Surrogate-model predictions

{"formula": "C15 ZrW2(110) grown on cubic GeTe(100)", "xc": "estimated r2SCAN+rVV10", "remark": "this method failed a lab check: work of separation", "work of separation [J/m²]": 3.38}
{"formula": "fcc Au(110) grown on chalcopyrite CuAlTe2(110)", "xc": "estimated r2SCAN+rVV10", "remark": "this method failed a lab check: work of separation", "work of separation [J/m²]": 1.25}
{"formula": "post-perovskite CaPtO3(001) grown on cubic SrTe(100)", "xc": "estimated r2SCAN+rVV10", "work of separation [J/m²]": 1.02}
{"formula": "AlB2-type ThNi2(0001) grown on cubic InP(111)A", "xc": "estimated r2SCAN+rVV10", "remark": "this method failed a lab check: work of separation", "work of separation [J/m²]": 3.37}
{"formula": "cubic Rb2TeCl6(111) grown on rhombohedral BaSnF6(11-20)", "xc": "estimated r2SCAN+rVV10", "work of separation [J/m²]": 0.33}
{"formula": "rhombohedral Sr2NBr(0001) grown on trigonal CaMg2As2(10-11)", "xc": "estimated r2SCAN+rVV10", "work of separation [J/m²]": 0.29}
{"formula": "orthorhombic InVO4(011) grown on orthorhombic Ta3N5(110)", "xc": "estimated r2SCAN+rVV10", "work of separation [J/m²]": 1.46}
{"formula": "Pnma PdSi(111) on Pm-3m AuZn(110)", "xc": "estimated r2SCAN+rVV10", "work of separation [J/m²]": 2.25}
{"formula": "Au(001) on GeO2(101) (rutile structure)", "xc": "estimated r2SCAN+rVV10", "remark": "this method failed a lab check: a work of adhesion's change between two substrates", "work of separation [J/m²]": 0.89}
{"formula": "tetragonal Mn2Au(001) grown on tetragonal Tb2O2Te(101)", "xc": "estimated r2SCAN+rVV10", "remark": "this method failed a lab check: work of separation", "work of separation [J/m²]": 1.66}
{"formula": "Pb(001) on GaN(10−10) (wurtzite structure)", "xc": "estimated r2SCAN+rVV10", "remark": "this method failed its lab check", "work of separation [J/m²]": 0.91}
{"formula": "P-62m Pd2Si(11-21) on I-42d CuInTe2(110)", "xc": "estimated r2SCAN+rVV10", "remark": "this method failed a lab check: work of separation", "work of separation [J/m²]": 1.17}
{"formula": "P42/mnm CoGa3(001) on P63/mmc WS2(0001)", "xc": "estimated r2SCAN+rVV10", "remark": "this method failed a lab check: work of separation", "work of separation [J/m²]": 0.76}
{"formula": "Pm-3m SrTl(111) on P21/c MoO2(010)", "xc": "estimated r2SCAN+rVV10", "work of separation [J/m²]": 1.91}
{"formula": "C15 YNi2(100) grown on orthorhombic HfSi2(010)", "xc": "estimated r2SCAN+rVV10", "work of separation [J/m²]": 4.26}
{"formula": "NiAl(110) on top of rhombohedral trifluoride-structured AlF3(11−20)", "xc": "estimated r2SCAN+rVV10", "remark": "this method failed a lab check: a work of adhesion's change between two substrates", "work of separation [J/m²]": 0.52}